Estimated by a model fitted to DFT

Calculations on a film of orthorhombic Y₃Ge₄(001) on orthorhombic Pd₇Se₄(100) with estimated r²SCAN+rVV10 yield a work of separation of 3 J/m². Calculations on a film of ZrSi2-type HfGe₂(010) on cubic ThN(100) with estimated r²SCAN+rVV10 yield a work of separation of 3.2 J/m².